Estimated by a model fitted to DFT

At the ML-HSE06 level, La substituting for Hf directly beside the V_Hf defect in monoclinic HfO2 shows a pair binding energy for a Fermi level at mid-gap of -0.21 eV.